Surrogate-model predictions

Yttrium at the silicon position next to fluorine at an interstitial site in low quartz (SiO2) was studied in surrogate HSE06 (remark: shallow levels aren't counted), where its (+/0) CTL below the CBM equals 6.8 eV.

Fe_i migration in Ge in Fd-3m, #227 (diamond-cubic, +2 charge state) was studied in ML-predicted r²SCAN, where its migration barrier equals 0.42 eV.

C on Ti's site next to interstitial vanadium (V, which isn't a vacancy) in anatase TiO2 in I41/amd was studied in ML-estimated HSE06, where its pair binding energy for (C_Ti–vanadium_i)^0 formed from C_Ti^0 + vanadium_i^0 (energy released on pairing) equals 1.28 eV.

Within ML-estimated HSE06, cadmium at the zirconium position next to tantalum at the hafnium position in HfZrO4 in Pc, #7 (ordered alloy) is found to have a pair binding energy for (Cd_Zr–Ta_Hf)^3+ formed from Cd_Zr^2+ + Ta_Hf^+ (energy released on pairing) of 0.01 eV.

An oxygen vacancy next to carbon at an interstitial site in alpha-Al2O3 in R-3c, #167 was studied in ML-HSE06, where its pair binding energy for (V_O–C_i)^6+ formed from V_O^2+ + C_i^4+ (energy released on pairing) equals -2.36 eV.

H migration by the vacancy mechanism in C in Fd-3m (diamond-cubic, on C's site, paired with a vacancy of C, charge -2) was studied in estimated r²SCAN, where its migration barrier equals 4.63 eV.

Within ML-predicted HSE06, La on Hf's site next to Li on Hf's site in monoclinic HfO2 in P21/c is found to have a pair binding energy for n-type limit, E_F = E_c (energy released on pairing) of -0.22 eV.

Within ML-HSE06, an arsenic vacancy next to manganese at an interstitial site in zinc-blende GaAs is found to have a pair binding energy for E_F = E_v + E_g/2 (energy released on pairing) of 1.6 eV.

Within ML-HSE06, gallium at the zirconium position next to indium at the zirconium position in monoclinic ZrO2 in P2_1/c, #14 (remark: shallow levels aren't counted) is found to have a (+/0) CTL below the CBM of 4.79 eV.

Within estimated r²SCAN, Ta_i migration in YF3 in Pnma, #62 (orthorhombic, +2 charge state) is found to have a migration barrier of 1.79 eV.

Si on Ga's site next to interstitial Co in wurtzite GaN in P63mc was studied in ML-HSE06, where its pair binding energy for neutral pair from neutral constituents (energy released on pairing) equals -0.5 eV.

Within surrogate HSE06, calcium at the tin position next to antimony at the tin position in rutile SnO2 in P4_2/mnm, #136 (remark: shallow levels aren't counted) is found to have a (0/-) CTL above the VBM of 0.88 eV.